These calculated values have been blurred a little, so none is exact

rhombohedral AlLaO3, Ca–Mg defect pair (Ca_La–Mg_Al) by approximate HSE06 (remark: the host may rearrange around Ca_La–Mg_Al(+1)) => (+1/0) level's depth below the conduction band minimum 4.74 eV